Estimates for ideal, clean interfaces

[ML-predicted r2SCAN+rVV10] Ti-terminated Ti3AlC2(0001) with a Cu3Au(111) overlayer (remark: this method has passed no lab check, and failed one on pairs that react): work of separation (WoS) = 4.02 J/m2